Machine-learning estimates, not calculations

estimated HSE06 run on rhombohedral perovskite LaAlO3, nearest-neighbor pair of substitutional Ga on the La sublattice and Be on the La site (remark: shallow levels aren't counted) finished: 0/-1 level below the conduction band minimum = 4.57 eV